ML estimates for real and hypothetical materials

When monoclinic AgGa9Ni8RuSc2 (C2/m) is calculated with ML-DFT-r2SCAN, the σ_abs/V for a small spherical nanoparticle in water at λ = 400–700 nm is 17.2 μm²/μm³.
When tetragonal intermetallic AuPbAl2 (P4mm) is calculated with ML-DFT-r2SCAN, the σ_abs/V for a small spherical nanoparticle in water at λ = 400–700 nm is 9.6 μm²/μm³.
We ran ML-r2SCAN+rVV10 on Cr2AsSe12 (P-3) and found that its σ_abs/V for a small spherical nanoparticle in water at λ = 400–700 nm is 10.0 μm²/μm³.
When TiTaSn (I4/mmm) is calculated with ML-DFT-r2SCAN, the σ_abs/V for a small spherical nanoparticle in water at λ = 400–700 nm is 14.9 μm²/μm³.
When tetragonal intermetallic Mg2Rh4ZnSn (P4/mbm) is calculated with ML-DFT-r2SCAN, the σ_abs/V for a small spherical nanoparticle in water at λ = 400–700 nm is 19.8 μm²/μm³.
When hexagonal Cr4N2SbZn (P-6m2) is calculated with ML-DFT-r2SCAN, the σ_abs/V for a small spherical nanoparticle in water at λ = 400–700 nm is 14.7 μm²/μm³.
We ran ML-DFT-r2SCAN on TmSn3Ge2Ru4 (Im-3m) and found that its σ_abs/V for a small spherical nanoparticle in water at λ = 400–700 nm is 10.6 μm²/μm³.
We ran ML-DFT-r2SCAN on hexagonal intermetallic NiCa (P6/mmm) and found that its σ_abs/V for a small spherical nanoparticle in water at λ = 400–700 nm is 20.8 μm²/μm³.
We ran ML-DFT-r2SCAN on orthorhombic Co5Mo2Ni5Pt6Rh6 (Cmmm) and found that its σ_abs/V for a small spherical nanoparticle in water at λ = 400–700 nm is 9.1 μm²/μm³.
We ran ML-DFT-r2SCAN on monoclinic intermetallic Ca8In2Bi (C2/m) and found that its σ_abs/V for a small spherical nanoparticle in water at λ = 400–700 nm is 28.3 μm²/μm³.
We ran ML-DFT-r2SCAN on cubic YCaSi2 (yttrium calcium silicide) (Pm-3m) and found that its σ_abs/V for a small spherical nanoparticle in water at λ = 400–700 nm is 14.8 μm²/μm³.
We ran ML-DFT-r2SCAN on monoclinic intermetallic V2Mg5 (C2/c) and found that its σ_abs/V for a small spherical nanoparticle in water at λ = 400–700 nm is 13.0 μm²/μm³.
When trigonal ScNb4C5 (scandium niobium carbide) (P-3c1) is calculated with ML-DFT-r2SCAN, the σ_abs/V for a small spherical nanoparticle in water at λ = 400–700 nm is 13.2 μm²/μm³.
We ran ML-DFT-r2SCAN on tetragonal Al3COPu9 (I41/amd) and found that its σ_abs/V for a small spherical nanoparticle in water at λ = 400–700 nm is 15.8 μm²/μm³.
We ran ML-DFT-r2SCAN on UScN (Cmmm) and found that its σ_abs/V for a small spherical nanoparticle in water at λ = 400–700 nm is 17.8 μm²/μm³.
We ran ML-DFT-r2SCAN on hexagonal AuSTe2Y4 (P-6m2) and found that its σ_abs/V for a small spherical nanoparticle in water at λ = 400–700 nm is 20.1 μm²/μm³.
We ran ML-DFT-r2SCAN on monoclinic AlMo3N5 (aluminum molybdenum nitride) (C2/m) and found that its σ_abs/V for a small spherical nanoparticle in water at λ = 400–700 nm is 9.2 μm²/μm³.
When tetragonal intermetallic LaIn8 (I4/mmm) is calculated with ML-DFT-r2SCAN, the σ_abs/V for a small spherical nanoparticle in water at λ = 400–700 nm is 7.38 μm²/μm³.
We ran ML-DFT-r2SCAN on Hf2Cu3In (P4/mmm) and found that its σ_abs/V for a small spherical nanoparticle in water at λ = 400–700 nm is 17.0 μm²/μm³.
We ran ML-DFT-r2SCAN on tetragonal intermetallic Mg2ZrCo (P4mm) and found that its σ_abs/V for a small spherical nanoparticle in water at λ = 400–700 nm is 13.3 μm²/μm³.
We ran ML-DFT-r2SCAN on La8Pt3Co2 (Cmmm) and found that its σ_abs/V for a small spherical nanoparticle in water at λ = 400–700 nm is 20.4 μm²/μm³.
When CrCoNi2 (I-4m2) is calculated with ML-DFT-r2SCAN, the σ_abs/V for a small spherical nanoparticle in water at λ = 400–700 nm is 9.5 μm²/μm³.
We ran ML-r2SCAN+rVV10 on orthorhombic LaSn2Sb2 (lanthanum tin antimonide) (Cmcm) and found that its σ_abs/V for a small spherical nanoparticle in water at λ = 400–700 nm is 11.9 μm²/μm³.
We ran ML-DFT-r2SCAN on orthorhombic Al3Ga3Nb3Ni2Pt3 (Fmmm) and found that its σ_abs/V for a small spherical nanoparticle in water at λ = 400–700 nm is 12.6 μm²/μm³.
When tetragonal YMn2Al2C (yttrium manganese aluminum carbide) (P4/mmm) is calculated with ML-DFT-r2SCAN, the σ_abs/V for a small spherical nanoparticle in water at λ = 400–700 nm is 16.8 μm²/μm³.
We ran ML-DFT-r2SCAN on Y4Ni3Ge (Pmm2) and found that its σ_abs/V for a small spherical nanoparticle in water at λ = 400–700 nm is 19.9 μm²/μm³.
When MnNb18Cr2Fe3 (I4/mmm) is calculated with ML-DFT-r2SCAN, the σ_abs/V for a small spherical nanoparticle in water at λ = 400–700 nm is 11.3 μm²/μm³.
We ran ML-DFT-r2SCAN on Ta6NiTe2 (P-62m) and found that its σ_abs/V for a small spherical nanoparticle in water at λ = 400–700 nm is 11.9 μm²/μm³.
We ran ML-DFT-r2SCAN on orthorhombic intermetallic V12Co3Ni (Pmmm) and found that its σ_abs/V for a small spherical nanoparticle in water at λ = 400–700 nm is 9.4 μm²/μm³.
When orthorhombic intermetallic Y3Co2Hf3 (Cmcm) is calculated with ML-DFT-r2SCAN, the σ_abs/V for a small spherical nanoparticle in water at λ = 400–700 nm is 15.3 μm²/μm³.
We ran ML-DFT-r2SCAN on tetragonal intermetallic YAu4Rh2 (I4/mmm) and found that its σ_abs/V for a small spherical nanoparticle in water at λ = 400–700 nm is 17.5 μm²/μm³.
We ran ML-DFT-r2SCAN on hexagonal B4BeCoTa14Y2 (P63mc) and found that its σ_abs/V for a small spherical nanoparticle in water at λ = 400–700 nm is 13.2 μm²/μm³.